Estimated by a model fitted to DFT

Task: estimate the ML-predicted HSE06 hybrid DFT result for the vacancy-Cl pair (Va<sub>C</sub>–Cl<sub>i</sub>) in 4H-SiC.
Answer: complex binding energy (E<sub>F</sub> at the CBM, positive = bound) 2.54 eV

Task: estimate the ML-predicted r2SCAN meta-GGA result for migration of the Pt interstitial in ZrSiO<sub>4</sub> in I4<sub>1</sub>/amd (zircon-type, q=0).
Answer: migration barrier 0.59 eV

Q: What does estimated HSE06 hybrid DFT give for Si on C's site next to interstitial F in C in Fd-3m?
A: The complex binding energy (E<sub>F</sub> at the VBM, positive = bound) is 0.55 eV.

Q: What does ML-HSE06 hybrid DFT give for the Ti-Co pair (Ti<sub>Zn</sub>–Co<sub>i</sub>) in zinc-blende ZnS (remark: shallow levels aren't counted)?
A: The (+/0) defect level above the top of the valence band is 2.78 eV.

Q: What does estimated HSE06 hybrid DFT give for B on Ga's site next to a vacancy of Ga in zinc-blende GaP in F-43m?
A: The complex binding energy (B<sub>Ga</sub><sup>×</sup> + Va<sub>Ga</sub>′′ ⇌ (B<sub>Ga</sub>-Va<sub>Ga</sub>)′′, positive = bound) is 0.17 eV.

Q: What does ML-estimated r2SCAN meta-GGA give for Va<sub>Ga</sub>-mediated Sr<sub>Ga</sub> diffusion in GaSb in F-43m (zinc-blende, q=+2)?
A: The migration barrier is 1.96 eV.

Q: What does ML-HSE06 hybrid DFT give for migration of the Se interstitial in BN in P6<sub>3</sub>/mmc (hexagonal, q=+2)?
A: The migration barrier is 0.43 eV.

Q: What does ML-estimated HSE06 hybrid DFT give for Zr migration by the interstitial mechanism in CaF2 in Fm-3m (fluorite-type, charge +4)?
A: The migration barrier is 3.03 eV.

Task: estimate the ML-HSE06 hybrid DFT result for the Ge-Na pair (Ge<sub>Zr</sub>–Na<sub>i</sub>) in ordered Hf<sub>0.5</sub>Zr<sub>0.5</sub>O<sub>2</sub> in Pc (ordered alloy).
Answer: complex binding energy (Ge<sub>Zr</sub><sup>×</sup> + Na<sub>i</sub><sup>•</sup> ⇌ (Ge<sub>Zr</sub>-Na<sub>i</sub>)<sup>•</sup>, positive = bound) 0.49 eV

Task: estimate the ML-predicted HSE06 hybrid DFT result for Ag on In's site next to Zr on In's site in zinc-blende InP in F-43m.
Answer: complex binding energy (E<sub>F</sub> at the VBM, positive = bound) 0.13 eV

Task: estimate the ML-HSE06 hybrid DFT result for a vacancy of Zn next to interstitial Cu in zinc-blende ZnSe in F-43m.
Answer: complex binding energy (Va<sub>Zn</sub><sup>×</sup> + Cu<sub>i</sub><sup>•</sup> ⇌ (Va<sub>Zn</sub>-Cu<sub>i</sub>)<sup>•</sup>, positive = bound) 0.81 eV

Task: estimate the ML-predicted HSE06 hybrid DFT result for the Ta-vacancy pair (Ta<sub>La</sub>–Va<sub>O</sub>) in hexagonal La<sub>2</sub>O<sub>3</sub>.
Answer: complex binding energy (Ta<sub>La</sub><sup>••</sup> + Va<sub>O</sub><sup>•</sup> ⇌ (Ta<sub>La</sub>-Va<sub>O</sub>)<sup>•••</sup>, positive = bound) 0.17 eV

Task: estimate the ML-predicted HSE06 hybrid DFT result for the F-C pair (F<sub>O</sub>–C<sub>i</sub>) in anatase TiO<sub>2</sub> in I4<sub>1</sub>/amd.
Answer: complex binding energy (F<sub>O</sub><sup>•</sup> + C<sub>i</sub>′ + e⁻ ⇌ (F<sub>O</sub>-C<sub>i</sub>)′, positive = bound) 0.29 eV

Q: What does ML-HSE06 hybrid DFT give for the Nb-vacancy pair (Nb<sub>Si</sub>–Va<sub>Si</sub>) in Si<sub>2</sub>N<sub>2</sub>O in Cmc2<sub>1</sub> (remark: shallow levels aren't counted)?
A: The (2−/3−) defect level above the top of the valence band is 3.93 eV.

Task: estimate the ML-predicted HSE06 hybrid DFT result for Al on Zn's site next to interstitial Be in wurtzite ZnO in P63mc (remark: shallow levels aren't counted).
Answer: (3+/+) defect level above the top of the valence band 2.43 eV

Task: estimate the surrogate HSE06 hybrid DFT result for the S-C pair (S<sub>O</sub>–C<sub>i</sub>) in monoclinic HfO<sub>2</sub> in P2<sub>1</sub>/c (remark: shallow levels aren't counted).
Answer: (2−/3−) defect level below the bottom of the conduction band 0.38 eV

Task: estimate the ML-HSE06 hybrid DFT result for the Mg-Nb pair (Mg<sub>Zr</sub>–Nb<sub>Zr</sub>) in monoclinic ZrO<sub>2</sub>.
Answer: complex binding energy (Fermi level at the host's own trapped hole's level, positive = bound) -0.03 eV

Task: estimate the surrogate HSE06 hybrid DFT result for Sb on In's site next to interstitial O in bixbyite In2O3 in Ia-3.
Answer: complex binding energy (Sb<sub>In</sub><sup>••</sup> + O<sub>i</sub><sup>×</sup> ⇌ (Sb<sub>In</sub>-O<sub>i</sub>)<sup>••</sup>, positive = bound) 0.18 eV

Q: What does ML-estimated HSE06 hybrid DFT give for the Sb-Cr pair (Sb<sub>Si</sub>–Cr<sub>i</sub>) in diamond cubic Si (remark: shallow levels aren't counted)?
A: The (2+/+) defect level above the top of the valence band is 0.7 eV.

Q: What does ML-estimated HSE06 hybrid DFT give for the Fe-P pair (Fe<sub>Si</sub>–P<sub>Si</sub>) in beta-Si<sub>3</sub>N<sub>4</sub>?
A: The complex binding energy (E<sub>F</sub> at the CBM, positive = bound) is -1.64 eV.

Q: What does estimated HSE06 hybrid DFT give for the Si-Sn pair (Si<sub>O</sub>–Sn<sub>Ga</sub>) in InGaZnO<sub>4</sub> in P2/m (ordered alloy) (remark: shallow levels aren't counted)?
A: The (0/−) defect level above the top of the valence band is 2.1 eV.

Q: What does ML-estimated r2SCAN meta-GGA give for Va<sub>Si</sub>-mediated Re<sub>Si</sub> diffusion in TiSi<sub>2</sub> in Fddd (C54)?
A: The migration barrier is 1.77 eV.

Q: What does ML-estimated r2SCAN meta-GGA give for Va<sub>N</sub>-mediated Zn<sub>N</sub> diffusion in TiN in Fm-3m (rock-salt)?
A: The migration barrier is 3.5 eV.

Q: What does ML-predicted r2SCAN meta-GGA give for migration of the Co interstitial in ordered Si<sub>0.5</sub>Ge<sub>0.5</sub> in F-43m (ordered zinc-blende, q=+1)?
A: The migration barrier is 0.57 eV.

Task: estimate the ML-predicted HSE06 hybrid DFT result for Br on O's site next to Hf on Si's site in alpha-quartz SiO2 in P3221 (remark: shallow levels aren't counted).
Answer: (2+/+) defect level above the top of the valence band 0.4 eV

Task: estimate the ML-HSE06 hybrid DFT result for the Ge-Si pair (Ge<sub>Al</sub>–Si<sub>O</sub>) in rhombohedral perovskite LaAlO<sub>3</sub>.
Answer: complex binding energy (Ge<sub>Al</sub><sup>•</sup> + Si<sub>O</sub><sup>••••••</sup> ⇌ (Ge<sub>Al</sub>-Si<sub>O</sub>)<sup>•••••••</sup>, positive = bound) -1.07 eV

Task: estimate the estimated r2SCAN meta-GGA result for migration of the N interstitial in MgO in Fm-3m (rock-salt, q=+3).
Answer: migration barrier 1.25 eV

Q: What does ML-HSE06 hybrid DFT give for the Ti-Mn pair (Ti<sub>Y</sub>–Mn<sub>i</sub>) in cubic Y<sub>2</sub>O<sub>3</sub>?
A: The complex binding energy (Ti<sub>Y</sub><sup>•</sup> + Mn<sub>i</sub><sup>•••</sup> ⇌ (Ti<sub>Y</sub>-Mn<sub>i</sub>)<sup>••••</sup>, positive = bound) is -0.01 eV.

Task: estimate the estimated HSE06 hybrid DFT result for the C-C pair (C<sub>O</sub>–C<sub>i</sub>) in monoclinic Ga<sub>2</sub>O<sub>3</sub>.
Answer: complex binding energy (E<sub>F</sub> at midgap, positive = bound) 1.01 eV

Task: estimate the ML-HSE06 hybrid DFT result for the In-Cr pair (In<sub>Cu</sub>–Cr<sub>i</sub>) in cuprite (Cu<sub>2</sub>O).
Answer: complex binding energy (E<sub>F</sub> at midgap, positive = bound) 0.03 eV

Q: What does ML-predicted r2SCAN meta-GGA give for Va<sub>B</sub>-mediated Zr<sub>B</sub> diffusion in BAs in F-43m (zinc-blende, q=-1)?
A: The migration barrier is 3.75 eV.

Task: estimate the ML-estimated HSE06 hybrid DFT result for Se on As's site next to interstitial Be in zinc-blende GaAs in F-43m.
Answer: complex binding energy (Se<sub>As</sub><sup>•</sup> + Be<sub>i</sub><sup>••</sup> ⇌ (Se<sub>As</sub>-Be<sub>i</sub>)<sup>•••</sup>, positive = bound) -0.87 eV